Estimates for ideal, clean interfaces

NiAs(10-10) [P6_3/mmc] on WSi2(001) [I4/mmm] by estimated r2SCAN+rVV10 → ideal work of separation (W_sep) 1.9 J/m²
Ag(100) [Fm-3m] on WSi2(001) [I4/mmm] by estimated r2SCAN+rVV10 → ideal work of separation (W_sep) 2.2 J/m²
NiSi2(111) [Fm-3m] on PdTe(0001) [P6_3/mmc] by estimated r2SCAN+rVV10 → ideal work of separation (W_sep) 2.6 J/m²
ZnTe(110) [F-43m] on NaO(10-10) [P-62m] by estimated r2SCAN+rVV10 → ideal work of separation (W_sep) 1.1 J/m²